Estimates, from a fitted model

# ML-estimated ε_∞; ML-estimated temperature of fusion [K]; ML-estimated Debye temperature [K]; ML-estimated band gap energy [electron volts]; ML-estimated bulk modulus [GPa]
Mn2Sb2Te4Se: 19 971 163 0.49 30.4
SnMgAs2: 9 1051 265 1.11 54
B0.64In0.1261La0.0039Ga0.23N: 4.6 1691 753 4.13 196
AgBO2: 3.3 1048 280 3.00 65
Cd2EuN2: 10 1437 312 1.05 101
TaCoBa3O7: 4.3 1907 334 2.00 110
IrI3: 7.2 829 127 1.47 22.8
SnFeTe2: 19 961 174 0.30 30.6
Ta1.9Nb0.1CuS5: 15 1465 237 0.65 58
SnTl2SrS4: 6.6 1053 176 2.06 27.2
Cu0.75Zn0.25SeO3 (Pnma, #62): 3.9 885 314 2.87 45.2
MgGeP2 (I-42d, #122): 8 1321 397 2.08 71
Mo3MnS7: 12 1474 320 1.24 67
SnMgRb2S4: 3.8 1151 197 3.05 21.2
Ag2PbSiS4: 7.2 1066 185 2.03 44.0
KFeMo2O8: 3.7 1223 292 2.23 31.0
EuLi2GeO4: 3.3 1583 436 2.80 85
Cd0.89Cu0.11O: 5.3 1415 316 2.21 137
K2SiSe3: 3.9 897 171 2.75 16.9
Mg4N4Zr (P-1, #2): 5.3 1957 647 2.73 129
Hf3Al4O12: 3.7 2253 597 6.27 210
Ba3N2: 8 1203 164 0.82 36.7
CeCo4P12: 21 1559 620 0.18 146
Ga7FeO12: 3.9 1767 562 3.50 202